Neural-network predictions (not calculations)

- tricalcium tungstate (Ca3WO6) in R-3, No. 148, substitutional N impurity at the O site (NO), in the growth limit that most favours this defect: ML-r2SCAN with HSE06 band edges (remark: further charges may be stable) E_form (E_F at midgap) 2.11 eV
- SrGeTeO6 in P312, N on O's site, in the growth that favours it most: ML-r2SCAN with HSE06 band edges (remark: further charges may be stable) E_form (E_F at midgap) 4.19 eV